These calculated values have been blurred a little, so none is exact

Task: estimate the approximate HSE06 result for La in place of one Hf atom next to Sc in place of one Hf atom in polar orthorhombic HfO2 (remark: the host may rearrange around La_Hf–Sc_Hf(0)).
Answer: binding energy, neutral complex from neutral partners 0.84 eV